Na3CuF6 in P21/c by ML-r2SCAN -> estimated Eg 2.3 eV
Hf1 In6 Zr1 in I4mm, #107 by ML-PBEsol -> estimated Eg 0.0 eV
Ca2MgPt2Ge3 in Cm by ML-r2SCAN -> estimated Eg 0.0 eV
ScNbAl2Zn2Ga2 in P4mm by ML-r2SCAN -> estimated Eg 0.0 eV
Dy1 Lu4 Ni1 O23 P2 V5 in Cm, #8 by ML-r2SCAN+U (remark: 4f levels left out) -> estimated Eg 1.2 eV
Mn6 Te1 Zn1 in Amm2, #38 by ML-r2SCAN -> estimated Eg 0.0 eV
Cu1 La2 Zn3 in P4/mmm, #123 by ML-r2SCAN -> estimated Eg 0.0 eV
Fr2AgAlF6 in Fm-3m by ML-r2SCAN+rVV10 -> estimated Eg 4.0 eV